Pd2Ga3 in No. 164; ML-r²SCAN (remark: without LO-TO splitting); highest phonon wavenumber at q = 0 (without LO–TO splitting) 216 cm⁻¹
BaTh5TiAl6Ni in No. 164; ML-r²SCAN (remark: without LO-TO splitting); highest phonon wavenumber at q = 0 (without LO–TO splitting) 304 cm⁻¹
RbSrGa(PO4)2 in No. 21; ML-r²SCAN (remark: without LO-TO splitting); highest phonon wavenumber at q = 0 (without LO–TO splitting) 1156 cm⁻¹
La3GdO6 in No. 36; ML-r²SCAN (remark: without LO-TO splitting); highest phonon wavenumber at q = 0 (without LO–TO splitting) 552 cm⁻¹
BeMn2F6 in No. 142; ML-r2SCAN+U (remark: without LO-TO splitting); highest phonon wavenumber at q = 0 (without LO–TO splitting) 789 cm⁻¹
Ba3CaPdO6 in No. 167; ML-r²SCAN (remark: without LO-TO splitting); highest phonon wavenumber at q = 0 (without LO–TO splitting) 539 cm⁻¹
Ba6Sr3Mg2Pt9O14 in Pm; ML-r²SCAN (remark: without LO-TO splitting); highest phonon wavenumber at q = 0 (without LO–TO splitting) 685 cm⁻¹
BaCa7Ru12O32 in R-3m; ML-r²SCAN (remark: without LO-TO splitting); highest phonon wavenumber at q = 0 (without LO–TO splitting) 689 cm⁻¹
Cr4Mn5GeO18 in No. 1; ML-r2SCAN+U (remark: without LO-TO splitting); highest phonon wavenumber at q = 0 (without LO–TO splitting) 726 cm⁻¹
Sr2CdCu3O7 in Imm2; ML-r2SCAN+U+rVV10 (remark: without LO-TO splitting); highest phonon wavenumber at q = 0 (without LO–TO splitting) 630 cm⁻¹
ZnMoO4 in I41/a; ML-r²SCAN (remark: without LO-TO splitting); highest phonon wavenumber at q = 0 (without LO–TO splitting) 912 cm⁻¹
Ba3Ca3Co2N4O2 in No. 17; ML-r²SCAN (remark: without LO-TO splitting); highest phonon wavenumber at q = 0 (without LO–TO splitting) 703 cm⁻¹
Ti2ReCo in No. 225; ML-r²SCAN (remark: without LO-TO splitting); highest phonon wavenumber at q = 0 (without LO–TO splitting) 310 cm⁻¹
Mn3Au6S8 in No. 166; ML-r²SCAN (remark: without LO-TO splitting); highest phonon wavenumber at q = 0 (without LO–TO splitting) 383 cm⁻¹
BaPr2ZnS5 in No. 140; ML-r²SCAN (remark: without LO-TO splitting); highest phonon wavenumber at q = 0 (without LO–TO splitting) 377 cm⁻¹
Ra2SrTeO6 in R-3; ML-r2SCANh (remark: without LO-TO splitting); highest phonon wavenumber at q = 0 (without LO–TO splitting) 735 cm⁻¹
Ni3MoSeO7 in R-3; ML-HSE (remark: without LO-TO splitting); highest phonon wavenumber at q = 0 (without LO–TO splitting) 842 cm⁻¹
Ta6PdSb in No. 63; ML-r²SCAN (remark: without LO-TO splitting); highest phonon wavenumber at q = 0 (without LO–TO splitting) 215 cm⁻¹
La9Hf4Te2N9O12 in No. 44; ML-r2SCAN+U (remark: without LO-TO splitting); highest phonon wavenumber at q = 0 (without LO–TO splitting) 842 cm⁻¹
SrTc2O8 in No. 148; ML-r²SCAN (remark: without LO-TO splitting); highest phonon wavenumber at q = 0 (without LO–TO splitting) 986 cm⁻¹
sodium thioarsenite in No. 198; ML-r²SCAN (remark: without LO-TO splitting); highest phonon wavenumber at q = 0 (without LO–TO splitting) 364 cm⁻¹
B2P2O7F2 in R-3; ML-r²SCAN (remark: without LO-TO splitting); highest phonon wavenumber at q = 0 (without LO–TO splitting) 1295 cm⁻¹
K4ZnP2 in No. 166; ML-r2SCAN+rVV10 (remark: without LO-TO splitting); highest phonon wavenumber at q = 0 (without LO–TO splitting) 420 cm⁻¹
Tl3Sb in No. 206; ML-r²SCAN (remark: without LO-TO splitting); highest phonon wavenumber at q = 0 (without LO–TO splitting) 117 cm⁻¹